{"formula": "InxAl1−xAs (x = 0.0625)/InxAl1−xAs (x = 0.4375) heterostructure, pseudomorphic on GaAs(110)", "xc": "ML-HSE06 + SOC", "remark": "this method failed a lab check", "band offset CBM(In0.4375Al0.5625As) − CBM(In0.0625Al0.9375As) [eV]": -0.03}
{"formula": "1L PdSe2 supported on Td-WTe2", "xc": "ML-r²SCAN+rVV10", "ideal work of separation (unrelaxed) [J m⁻²]": 0.28}
{"formula": "CaCrN2", "sg": "P63/mmc", "case": "at 300 K", "xc": "ML-r²SCAN", "isotopically pure lattice thermal conductivity [W m⁻¹ K⁻¹]": 32.3}
{"formula": "Ge3Te4", "sg": "Pnma", "xc": "ML-TASK", "predicted band-gap energy [eV]": 0.05}
{"formula": "AgNi2Se3", "sg": "P1", "xc": "ML-HSE06", "predicted band-gap energy [eV]": 0.20}
{"formula": "AlCa3As3", "sg": "P63/m", "xc": "ML-r²SCAN", "high-frequency dielectric constant ε∞ (r2SCAN)": 7.66}
{"formula": "amorphous Sb58F22Ni9N11 at 1.886 g/cm³", "xc": "ML-r²SCAN+rVV10", "remark": "a learned potential made the glass", "Young's modulus E [GPa]": 39.2}
{"formula": "ZnGaAlF6", "sg": "P312", "xc": "ML-r²SCAN", "me* [mₑ]": 0.85}
{"formula": "Gd4MgON4", "sg": "I4/m", "xc": "ML-r²SCAN", "effective mass of holes [mₑ]": 0.74}
{"formula": "Cu(111) on Ni2B(112) (CuAl2 structure)", "xc": "ML-r²SCAN+rVV10", "remark": "this method failed a lab check", "work of separation [J m⁻²]": 3.63}
{"formula": "La in Al at 450 K", "xc": "ML-r²SCAN", "intergranular segregation free energy [eV]": -1.82}
{"formula": "BaSnO3/BaxSr1−xHfO3 (x = 0.5) heterostructure, pseudomorphic on PrScO3(001)", "xc": "an ML model of a dielectric-dependent hybrid + SOC", "remark": "this method failed a lab check", "band offset CBM(Ba0.5Sr0.5HfO3) − CBM(BaSnO3) [eV]": 2.69}